formula	symmetry	method	result
SrZnSnSe3S	Pnnm	ML-HSE06	electronic permittivity 6.1
Rb24La7MoSb16O48	P-3m1	ML-r2SCAN	electronic permittivity 3.5
BeF2	P41212	ML-r2SCAN	electronic permittivity 1.9
CsIn(SCN)4	P21212	ML-r2SCAN	electronic permittivity 3.0
Sr6N4O10·4H2O	P-1	ML-r2SCAN	electronic permittivity 2.7
Ba3As2O8	R-3m	ML-r2SCAN	electronic permittivity 3.3
CaSn3Se4 (calcium tin selenide)	Pm	ML-HSE06	electronic permittivity 14
Rb2LiSbSe4	I-42m	ML-r2SCAN	electronic permittivity by r2SCAN 4.5
ReTeSeBr4	I-4	ML-r2SCAN	electronic permittivity by r2SCAN 5.4
InCr2F9 (indium chromium fluoride)	P321	ML-r2SCAN	electronic permittivity 2.5
Na3Sr3HgSb3As4	P1	ML-r2SCAN and r2SCAN+rVV10	electronic permittivity 11
Li21BeFe7Co7S29	P1	ML-r2SCAN and r2SCAN+rVV10	electronic permittivity 5.9